Predictions of a model fitted to DFT for real and hypothetical materials (not simulated directly).

[ML-r2SCAN+rVV10] cubic Gd4MnRh3 (I-43m): cohesion energy = 5.35 eV/atom
[ML-r²SCAN] rhombohedral C13H13OP (R3), calculated at 300 K: phonon thermal conductivity for a grain size of 100 nm = 1.27 W/m·K
[ML-r²SCAN] tetragonal LiCo3SiO4 (P4_2/n): electron polaron effective mass = 1.41 m0
[ML-r²SCAN] tetragonal HfMnAl5 (P4/mmm): imaginary part of the interband dielectric function at 0.75 eV = 46.2
[ML-r²SCAN] orthorhombic V3MgZn4 (Cmmm): stiffness coefficient c66 = 63.2 GPa
[ML-r2SCAN+rVV10] SrCa2Bi2 (P-3m1), at 300 K: median mean free path (MFP) of heat-conducting phonons = 39 nm
[ML-r²SCAN] triclinic Ti6Te3As2Ir4 (P-1): Poisson's ratio = 0.297
[ML-r2SCAN shifted to the HSE06 gap] rhombohedral Sr7Ir(BO3)6 (R-3): refractive index for 589 nm light polarised parallel to the c-axis = 1.80
[ML-r2SCAN + spin-orbit coupling] Rb6HgSe4 (P63mc): spin splitting of the conduction band = 0.0 meV
[ML-r2SCAN with HSE06 band edges] TiIr on a Si(100) substrate, with segregated S (remark: this method failed a lab check): p-type SBH = 0.75 eV
[ML-r²SCAN] RhCuBi (F-43m): cohesion energy = 3.86 eV/atom
[ML-r²SCAN] orthorhombic VW2Al (Ama2): mass density = 12.6 g/cm^3